LaTa on amorphous ZrO2 | ML-r²SCAN (remark: a learned potential made the glass; this method failed a lab check) | Φ_m,eff 3.6 eV
largely disordered Al3Lu–amorphous ZrO2 interface, with 2 interfacial O atoms per nm² | ML-r²SCAN (remark: a learned potential made the glass; this method failed a lab check) | Φ_m,eff 3.6 eV
Fe3Ti on amorphous HfO2 | ML-r²SCAN (remark: a learned potential made the glass; this method failed a lab check) | Φ_m,eff 3.9 eV
Zr3Rh–amorphous ZrO2 interface | ML-r²SCAN (remark: a learned potential made the glass; this method failed a lab check) | Φ_m,eff 3.7 eV
crystalline VMgN2–amorphous Al2O3 interface, with 7 interfacial O atoms per nm² | ML-r²SCAN (remark: a learned potential made the glass; this method failed a lab check) | Φ_m,eff 5.1 eV
AgTi–amorphous HfSiO4 interface, with 4.5 interfacial O atoms per nm² | ML-r²SCAN (remark: a learned potential made the glass; this method failed a lab check) | Φ_m,eff 4.2 eV
Sr3Sn on amorphous Al2O3 with 7 O/nm² between them | ML-r²SCAN (remark: a learned potential made the glass; this method failed a lab check) | Φ_m,eff 3.3 eV
crystalline La3Tc–amorphous ZrO2 interface, with 4.5 interfacial O atoms per nm² | ML-r²SCAN (remark: a learned potential made the glass; this method failed a lab check) | Φ_m,eff 3.4 eV